Machine-learning estimates, not calculations

Within ML-predicted HSE06, interstitial H next to interstitial Li in m-HfO2 (remark: shallow levels aren't counted) is found to have a transition level above valence band (+2/0) of 3.71 eV.